Throughout this document, values are a machine-learned model's estimates of what the named functional would produce, not calculations or measurements. Some random noise has been added.

Based on ML-estimated r2SCAN+rVV10, the relaxed work of separation for the Co(0001)/La2SiO5(100) (X1 oxyorthosilicate structure) interface with 5.7 H atoms per square nanometre (remark: this method failed a lab check: a work of adhesion's change between two substrates) is estimated at 0.95 J/m².
Method: ML-estimated HSE06; property: association energy (energy released on pairing, with all species neutral); structure: the Ru_i defect and Cl on the O sublattice side by side in wurtzite ZnO; value: -0.5 eV.
The table lists the ML-estimated HSE06 trapping energy (energy released when the neutral cluster binds one more neutral interstitial) for an interstitial C atom attached to a dopant-vacancy complex of composition Sb4V in Si as 1.2 eV.
For an overlayer of In(101) on BaWO4(001) (scheelite structure) with a sheet density of 4.8e14 H atoms per cm² at the buried interface (remark: not checked against measurements), the relaxed adhesion energy (work per area to split the interface, minimized over which surface keeps the impurity) expected from ML-estimated r2SCAN is 0.2 J/m2.
Modelling C at a site normally held by O next to an interstitial Ni atom in ZrO2 with ML-estimated HSE06, one finds that the neutral-pair binding energy (positive when the pair is more stable than its separate neutral parts) is about 4.3 eV.
In this work, the dopant segregation energy (best interface site relative to the semiconductor interior, negative if the interface is preferred) for Se at a site normally held by Si in the interfacial region of amorphous ScTaO4/Si(001) (remark: an idealized interface; a learned potential made the glass) at the ML-estimated r2SCAN level is -2.5 eV.
For an interstitial Li atom at the plane of contact between amorphous Sc0.9Al0.1O1.5 and Si(001) (remark: an idealized interface; a learned potential made the glass), ML-estimated r2SCAN gives the interface segregation energy as -1.9 eV.
If ML-estimated HSE06 is used for the F_i defect attached to a single NV defect in Ge (remark: all defects neutral), the resulting interstitial trapping energy is 2.4 eV.
Here the defect-pair binding energy for the nearest-neighbour configuration of an added Nb atom on top of the layer and Be on the Mo sublattice in monolayer MoSe2 (remark: all defects neutral) is given by ML-estimated HSE06 as 4.5 eV.
For substitutional Na on the Ge site and substitutional B on the Ge site on neighbouring sites in SiGe, ordered as zinc blende (the real alloy is random), we find the ML-estimated HSE06 pair binding energy (energy of the isolated neutral defects minus that of the neutral pair) to be 0.83 eV.
The entry for the nearest-neighbour configuration of Cr at an interstitial site and La at a site normally held by Si in Si records the ML-estimated HSE06 binding energy (cost of moving the two defects far apart, all species neutral) as 2.4 eV.
For the binding energy (drop in energy from two distant neutral defects to one neutral pair) for the nearest-neighbour pair of Ni occupying one B site and a single Mo interstitial in BAs (F-43m), the ML-estimated HSE06 value is 2.0 eV.
The ML-estimated r2SCAN segregation energy (dopant energy at the best interface site minus that inside the semiconductor) for an interface between V4As3 and Si(111) containing the Hf interstitial (remark: an idealized interface) is -1.88 eV.
We consider one Li atom in an interstitial position as a nearest neighbour of one Y atom in place of a host Hf atom in HfO2 (P21/c), for which the ML-estimated HSE06 pairing energy (isolated neutral defects minus neutral pair, positive if bound) is 4.9 eV.
